Estimated by a model fitted to DFT

With ML-estimated HSE06, we obtain for substitutional As on the Hf sublattice paired with a Si_O substitution in monoclinic HfO2 a complex binding energy for total charge +1 of 2.85 eV.